Estimates for ideal, clean interfaces

Crystal & Functional & Remark & Work of separation [J m⁻²] \\
\hline
Rh2P(111) [Fm-3m]/BaO(100) [Fm-3m] junction & ML-r2SCAN+rVV10 & this method failed a lab check: work of separation & 0.9 \\
Nb3Sn(110) [Pm-3n]/HoTl(110) [Pm-3m] junction & ML-r2SCAN+rVV10 & - & 3.16 \\
Pnma PtSi(100) on Pm-3m NdCd(110) & ML-r2SCAN+rVV10 & - & 2.79 \\
Zn(0001)/Al-terminated AlB2(0001) & ML-r2SCAN+rVV10 & this method has passed no lab check, and failed one on pairs that react & 1.29 \\
F-43m TaRuSb(100) on Fm-3m GeTe(110) & ML-r2SCAN+rVV10 & - & 1.82 \\
AlTi4N3(0001) [P6_3/mmc]/FePt(001) [P4/mmm] junction & ML-r2SCAN+rVV10 & - & 5.42 \\
PbS(110) [Fm-3m]/Cu2CdSiTe4(001) [I-42m] junction & ML-r2SCAN+rVV10 & - & 0.62 \\
I4/mmm TaNi2(112) on P63/mmc Mg(0001) & ML-r2SCAN+rVV10 & - & 2.92 \\
Nb3Au(100) [Pm-3n]/Cs2S(100) [Pnma] junction & ML-r2SCAN+rVV10 & this method failed a lab check: work of separation & 1.07 \\
Au(100) [Fm-3m]/HgIn(01-12) [R-3m] junction & ML-r2SCAN+rVV10 & - & 1.97 \\
MoSi2(110) [I4/mmm]/HfO2(111) [Fm-3m] junction & ML-r2SCAN+rVV10 & this method failed a lab check: work of separation & 1.07 \\
ZrO2(101) [P4_2/nmc]/AlNbO4(001) [C2/m] junction & ML-r2SCAN+rVV10 & - & 1.99 \\
HfMo2(110) [Fd-3m]/Cr3Si(110) [Pm-3n] junction & ML-r2SCAN+rVV10 & - & 5.53 \\
Ni3P(100) [I-4]/RuAl(100) [Pm-3m] junction & ML-r2SCAN+rVV10 & - & 5.06 \\
ZrTe5(010) [Cmcm]/Ta4AlC3(0001) [P6_3/mmc] junction & ML-r2SCAN+rVV10 & - & 1.8 \\
Pnma Cr3C2(001) on Pnnm CrB4(101) & ML-r2SCAN+rVV10 & - & 4.68 \\
Cs2GeF6(110) [Fm-3m]/AgInS2(101) [I-42d] junction & ML-r2SCAN+rVV10 & - & 0.26 \\
ZrTe5(010) [Cmcm]/Pr2O3(0001) [P-3m1] junction & ML-r2SCAN+rVV10 & this method failed a lab check: work of separation & 0.57 \\
Y2BiO2(103) [I4/mmm]/LaGa2(0001) [P6/mmm] junction & ML-r2SCAN+rVV10 & - & 1.63 \\
I-42m Cu2ZnGeS4(110) on Fm-3m BaO(100) & ML-r2SCAN+rVV10 & - & 0.54 \\
InSe(0001) [R3m]/MnTe(0001) [P6_3/mmc] junction & ML-r2SCAN+rVV10 & - & 0.29 \\
TiAl(101) [P4/mmm]/Co(110) [Fm-3m] junction & ML-r2SCAN+rVV10 & - & 4.68 \\
Ru(0001)/TiSi-terminated Ti5Si3(0001) & ML-r2SCAN+rVV10 & this method has passed no lab check, and failed one on pairs that react & 5.32 \\
I4/mcm TiSb2(110) on P4/mbm V3B2(100) & ML-r2SCAN+rVV10 & - & 3.23 \\